Estimated by a model fitted to DFT

ML-estimated r²SCAN+rVV10 run on film of hexagonal Ru(0001) on orthorhombic CuSe2(001) finished: work of separation = 3.03 J/m²
ML-estimated r²SCAN+rVV10 run on film of cubic TiTc(111) on cubic TiRu(111) finished: work of separation = 6.86 J/m²
ML-estimated r²SCAN+rVV10 run on film of cubic YB12(111) on cubic TmIn3(110) finished: work of separation = 2.69 J/m²
ML-estimated r²SCAN+rVV10 run on Im-3m Ir3Ge7(100) on Fd-3m LaMg2(100) finished: work of separation = 2.79 J/m²